LaPd3Ga4 in Pmma by ML-r2SCAN → average interband ε₂ between 800 and 2500 nm 43.3
LaZrN3 in P21/c by ML-r²SCAN + spin-orbit coupling → spin-splitting coefficient α for conduction electrons 0.0000 eV Å